Predictions of a model fitted to DFT (not simulated directly).

tetragonal Mn<sub>2</sub>Au(001) on an orthorhombic CdP<sub>2</sub>(010) substrate
functional: ML-r²SCAN+rVV10 with HSE06 band edges
remark: this method failed a lab check
Schottky barrier height for electrons: 1.2 eV